Estimates, from a fitted model

# ML-estimated fundamental band gap [eV]; ML-estimated static dielectric constant
Ca2C(NBr)2: 5.08 7.1
NaIn(ClO3)4: 6.14 6.6
Lu1.96Tb0.04O3 [Ia-3, #206]: 5.55 11.8
Sr1.63La0.37FeSbO6: 2.17 19.0
Ar0.85Si0.15: 6.65 3.88
Nd2In0.3234Ga0.0066SbS5: 1.68 27.7
Ga1.66Cu0.34S2.7: 2.56 9.1
Li2WSeO6: 4.36 10.2
P4Pb7Se13: 1.36 39.2
Li3Ce0.15Sm0.85Sb2: 0.52 22.1
RbPr2AgSe4: 1.70 14.0
V1.88P0.12O5: 2.16 18.7
NaLaGeS4: 3.28 12.1
PSbO: 1.79 15.9
Al0.88Sb1.12Se0.3: 0.97 15.7
Ag3BiS2.97O0.03: 1.60 31.4
PSbS3: 2.19 20.2
Cs1.6Rb0.4HgSe2H4O2: 2.28 9.0
K6Cu(TeO5)2: 2.46 8.0
Hg0.78Ba0.22TiO3: 2.98 169
Tl3.88Na0.12Hg3Bi2As8S20: 1.69 38.2
MgBe2O3 [Pmmn]: 8.82 8.8
Bi1.5Sb0.5O2S: 1.52 148
FeBiTeO6: 2.29 25.1
Gd2SrPtO5 [P-4b2, #117]: 2.97 21.8
H2NdO5P: 6.87 9.9
CsBaCO3F: 6.13 10.2
Tl4MnI6: 2.72 15.1
CsAlSe2: 3.70 7.3
Hg(SbSe2)2: 1.05 66
CsTl2PO4: 3.78 13.2
CsNbCrO6: 2.19 12.7